ML-HSE06 on a learned potential's paths predicts that S migration by the interstitial mechanism in AgHgSI (Pmma) (charge: 1, path: the easiest) has a diffusion barrier of 0.40 eV. ML-r2SCAN on a learned potential's paths predicts that Ni diffusion via vacancies in NiGe$_{2}$O$_{6}$ (Pnnm) (ion charge: 3, path: the easiest) has a diffusion barrier of 2.78 eV. ML-HSE06 on a learned potential's paths predicts that In diffusion via vacancies in ε-indium(III) sulfide (ion charge: 3, path: the easiest) has a diffusion barrier of 1.13 eV. ML-HSE06 on a learned potential's paths gives I diffusion via vacancies in La$_{3}$Si$_{2}$O$_{8}$I (C2/c) (ion charge: -1, path: the easiest) a diffusion barrier of 1.27 eV. ML-r2SCAN+rVV10 on a learned potential's paths predicts that Hg diffusion via vacancies in HgSe (mercury selenide) (P6$_{3}$mc) (ion charge: 2, path: the easiest) has a diffusion barrier of 0.68 eV. ML-r2SCAN on a learned potential's paths gives S$_{\mathrm{i}}$ migration in FeS (iron(II) sulfide) (P2/c) (path: the easiest) a diffusion barrier of 0.66 eV. ML-r2SCAN on a learned potential's paths predicts that In diffusion via vacancies in In$_{2}$Zr (Fm$\bar{3}$m) (path: the easiest) has a diffusion barrier of 0.47 eV. ML-HSE06 on a learned potential's paths gives Cu migration by the interstitial mechanism in BaCu2O2 (I41/amd) (charge: 1, path: the easiest) a diffusion barrier of 0.13 eV. ML-r2SCAN on a learned potential's paths predicts that W diffusion via vacancies in SnW$_{3}$C (P2$_{1}$2$_{1}$2) (path: the easiest) has a diffusion barrier of 2.54 eV. ML-r2SCAN on a learned potential's paths predicts that Er diffusion via vacancies in pyrochlore erbium ruthenate (ion charge: 3, path: the easiest) has a diffusion barrier of 2.44 eV. ML-r2SCAN on a learned potential's paths predicts that Tm migration by the vacancy mechanism in TmVO4 (I41/amd) (charge: 3, path: the easiest) has a diffusion barrier of 2.50 eV. ML-r2SCAN on a learned potential's paths predicts that Sr migration by the vacancy mechanism in SrAu3Ge (P4/nmm) (path: the easiest) has a diffusion barrier of 1.43 eV.